ML estimates for real and hypothetical materials (not calculations)

Formula, Space group, Theory, Estimated E_g [eV]
Cs2PuF6, "P-3m1, no. 164", ML-hybrid DFT (HSE06), 4.0